Values estimated by a neural network for materials that may not exist.

| crystal | space group | functional | electron-phonon resistivity at 300 K [μΩ·cm] |
|---|---|---|---|
| WPd3 | P-6m2 | ML-PBEsol with spin–orbit coupling | 15.2 |
| MgRuPtAl | Pnma | ML-r2SCAN | 6.2 |